Estimates, from a fitted model

Columns: ML-estimated forbidden gap [electron volts]; ML-estimated average volume per atom [Å³ per atom]; ML-estimated modulus of rigidity [gigapascals]
antimony sulfochloride 2.3, 25.1, 13.0
Fd$\bar{3}$m HTaWO$_6$ 3.5, 12.70, 46.9
As$_2$Se$_{1.5}$S$_{1.5}$ 2.1, 24.8, 12.5
SrErAgS$_3$ 2.7, 22.7, 32.0
Ge$_{0.1}$Zn$_{2.9}$P$_2$ 1.4, 18.68, 37.0
cesium selenide 3.3, 44.1, 5.8
Zn$_2$GeSe$_4$ 2.1, 23.8, 24.8
ZnTe0.94O0.06 1.9, 27.1, 23.7
O$_{0.97}$H$_{0.03}$ 3.4, 13.46, 5.6
Er$_{0.1}$Gd$_{0.9}$Al$_3$B$_4$O$_{12}$ 7.0, 9.07, 88
Pr2P4H2I2O19 4.7, 13.27, 28.0
Sr$_4$Ga$_4$SiSe$_{12}$ 2.7, 26.6, 20.4
Cd3CrTe2O10 2.5, 12.19, 58
C2/m Ga$_{1.98}$Ti$_{0.02}$O$_3$ 4.8, 10.45, 80
K1.6Rb0.4S 2.4, 34.2, 9.8
K$_2$PtF$_4$ 2.8, 17.66, 14.5
Sr₂CdSO₆ 4.8, 13.50, 36.6
CsLi$_2$Sb 1.4, 30.4, 11.2
P2$_1$/m C$_7$H$_4$Br$_{0.4}$Cl$_{3.6}$FGaO 3.7, 16.17, 5.1
ordered Mg$_{0.25}$Hg$_{0.75}$S 1.5, 24.4, 16.7
MnNaSbSe$_3$ 1.4, 26.0, 13.6
P2$_1$/c Cu$_2$AgAsS$_4$ 1.4, 19.55, 24.1
Rb$_{12}$As$_4$S$_{13}$ 3.0, 32.0, 7.4
ScNb$_2$NO$_5$ 2.5, 11.27, 85